Properties predicted by machine learning for known or invented materials (not calculations).

When BL Nb2CsSe3 is calculated with ML-r2SCAN+rVV10 (remark: this method failed a lab check), the work of separation is 0.363 J/m².
We ran ML-r2SCAN+rVV10 on BaGa4Hg3Te10 [P2_1, #4] and found that its bulk modulus is 29.5 GPa.
When BaAlIO6 (11-22) [P312, #149] is calculated with ML-r²SCAN, the surface energy is 0.99 J/m2.
When TiCu2Al on Si(001) is calculated with ML-r2SCAN with HSE06 band edges (remark: this method failed a lab check), the electron barrier is 0.28 eV.
We ran ML-r²SCAN on largely disordered ZnZr on amorphous Al2O3 (remark: a learned potential made the glass; this method failed a lab check) and found that its effective work function is 3.69 eV.
When Hf2FeNi9 [Cm, #8] is calculated with ML-r2SCAN, quasi-harmonic to first order, the mean linear thermal expansion at 300 K by r2SCAN is 10.0 10⁻⁶/K.
When monolayer MoSe2 on In(101) is calculated with ML-r2SCAN+rVV10, the unrelaxed work of separation is 0.44 J/m².
We ran ML-r²SCAN on AcMgPtZn2 [Imm2] and found that its bulk modulus is 74 GPa.